# Approximate values from a learned model for real and hypothetical materials (not calculations)

| crystal | space group | theory | phonon contribution to the Helmholtz free energy (T = 298 K) [meV atom⁻¹] |
|---|---|---|---|
| AgGdO₈W₂ | #166 | ML-DFT (r2SCAN) | 27 |
| AsAuSnTe₃ | #11 | ML-r²SCAN+rVV10 | -69 |
| YCl2F | C2/c | ML-DFT (r2SCAN) | -13 |
| IrNi₂Se₄ | #12 | ML-DFT (r2SCAN) | -24 |
| AlO₅ScTi | #55 | ML-DFT (r2SCAN) | 61 |
| Fe₄O₉Y₂ | #55 | ML-r²SCAN+U | 38 |
| Li₂S₅ | #62 | ML-DFT (r2SCAN) | 3 |
| hilgardite-type B₅BrCa₂O₉ | - | ML-r²SCAN+U | 92 |
| Ga₁₆Ni₇Y₆ | #225 | ML-DFT (r2SCAN) | -26 |
| Cs₂N₄O₁₄U | #14 | ML-DFT (r2SCAN) | 49 |
| K2CdMgSb2 | P-4m2 | ML-r²SCAN+rVV10 | -52 |
| Cs₂S₅Si₂ | #15 | ML-r²SCAN+rVV10 | -14 |
| K2Mn3(HIrO3)4 | R-3m | ML-r²SCAN+U | 75 |
| Ca₂Cu₂S₅Zr | #12 | ML-DFT (r2SCAN) | -13 |
| O₃RhSc | #185 | ML-DFT (r2SCAN) | 51 |
| Fe₃O₁₂P₃Sr | #74 | ML-r²SCAN+U | 63 |